{"compound": "oxygen in palladium at 600 K", "method": "ML-DFT (r2SCAN)", "Gibbs energy of GB segregation [eV]": -0.55}
{"compound": "phosphorus in cobalt at 900 K", "method": "ML-DFT (r2SCAN)", "Gibbs energy of GB segregation [eV]": -0.83}
{"compound": "Ni in Rh at 400 K", "method": "ML-DFT (r2SCAN)", "Gibbs energy of GB segregation [eV]": -0.20}
{"compound": "chromium in ruthenium at 850 K", "method": "ML-DFT (r2SCAN)", "Gibbs energy of GB segregation [eV]": -0.18}
{"compound": "N in Pd at 650 K", "method": "ML-DFT (r2SCAN)", "Gibbs energy of GB segregation [eV]": -0.35}
{"compound": "cobalt in platinum at 700 K", "method": "ML-DFT (r2SCAN)", "Gibbs energy of GB segregation [eV]": 0.05}
{"compound": "cadmium in copper at 850 K", "method": "ML-DFT (r2SCAN)", "Gibbs energy of GB segregation [eV]": -0.49}
{"compound": "molybdenum in palladium at 550 K", "method": "ML-DFT (r2SCAN)", "Gibbs energy of GB segregation [eV]": -0.18}